Estimates, from a fitted model

Table. ML-estimated bandgap [electron-volts].
Cd0.62Hg0.38Se | 0.8
SrZn(SiO3)2 | 6.3
BiS0.9Se0.1I | 1.5
Lu0.6Yb0.4VO4 | 3.6
K0.1Cs0.9ScW2O8 | 4.3
Na6Yb2Si6Hg9S27 | 2.5
Ba0.61Sr0.39Si2 | 1.2
Cs2Pt0.99C0.01Br5.97 | 1.8